Estimated by a model fitted to DFT

formula & symmetry & system & method & result \\
\hline
beta-Ga$_2$O$_3$ & #12 & oxygen self-interstitial complexed with a vacant gallium site (O$_{\mathrm{i}}$–Va$_{\mathrm{Ga}}$) & surrogate DFT-HSE06 & E$_b$ (positive if bound) for neutral defects 2.35 eV \\
zinc-blende ZnTe & - & interstitial selenium (Se$_{\mathrm{i}}$) diffusion, q=+2 & estimated DFT-HSE06 & migration barrier 0.84 eV \\